# Learned estimates of DFT results for possibly hypothetical materials (not simulated directly)

Within ML-HSE06+SOC, an In0.5625Ga0.4375As0.125P0.875/Ge heterostructure (substrate: GaAs(001)) (remark: this method failed a lab check) is found to have a band offset VBM(In0.5625Ga0.4375As0.125P0.875) − VBM(Ge) of -0.86 eV. In0.3125Ga0.6875P/In0.375Ga0.625As0.0625P0.9375 on GaAs(001) was studied in ML-HSE06+SOC (remark: this method failed a lab check), where its band offset VBM(In0.3125Ga0.6875P) − VBM(In0.375Ga0.625As0.0625P0.9375) equals 0.00 eV. Within ML-HSE06+SOC, an In0.75Al0.0625Ga0.1875As/In0.5Al0.5As0.75Sb0.25 heterostructure (substrate: InAs0.5P0.5(001)) (remark: this method failed a lab check) is found to have a band offset VBM(In0.75Al0.0625Ga0.1875As) − VBM(In0.5Al0.5As0.75Sb0.25) of -0.04 eV. an In0.625Al0.375As0.625Sb0.375/Ge heterostructure (substrate: GaAs(110)) was studied in ML-HSE06+SOC (remark: this method failed a lab check), where its band offset VBM(In0.625Al0.375As0.625Sb0.375) − VBM(Ge) equals 0.05 eV.